Machine-learning estimates for real and hypothetical materials:

formula	space group	functional	result
tin vanadium oxide SnVO4	Cmmm, #65	ML-PBEsol+U	electronic contribution to the dielectric constant 6.51
ScAl3Si3N8	P3m1	ML-r²SCAN	electronic contribution to the dielectric constant 4.64
dysprosium copper tungsten oxide DyCuW2O8	P-1, #2	ML-r²SCAN	electronic contribution to the dielectric constant from r2SCAN 5.13
potassium beryllium fluoride K3Be2F7	I4/mmm, #139	ML-HSE	electronic contribution to the dielectric constant 1.88
silver calcium gallium selenide AgCaGaSe3	Cm, #8	ML-HSE	electronic contribution to the dielectric constant 5.89
LaHfTaO6	P-31c	ML-HSE	electronic contribution to the dielectric constant 3.90
CaSc2(SeO3)4	P-1, #2	ML-r²SCANh	electronic contribution to the dielectric constant 3.23
sodium lanthanum molybdenum oxide NaLaMo2O8	I-4, #82	ML-r²SCAN	electronic contribution to the dielectric constant from r2SCAN 3.83
GeF2	P212121, #19	ML-HSE	electronic contribution to the dielectric constant 2.87
Y2In2SeS3	P3m1, #156	ML-r²SCAN	electronic contribution to the dielectric constant from r2SCAN 8.0
CH3NH3AsO2·H2O	P21, #4	ML-r²SCAN and r²SCAN+rVV10	electronic contribution to the dielectric constant 2.70
LiBC2O6	C2, #5	ML-r²SCAN	electronic contribution to the dielectric constant from r2SCAN 2.39
Na2GeS3	Cmc21	ML-r²SCAN	electronic contribution to the dielectric constant from r2SCAN 3.86
NaGaO2	P41212	ML-HSE	electronic contribution to the dielectric constant 2.70
NaP3H2	Cc, #9	ML-r²SCAN	electronic contribution to the dielectric constant 4.71
calcium gallium oxide CaGa4O7	C2/c, #15	ML-r²SCAN	electronic contribution to the dielectric constant 3.15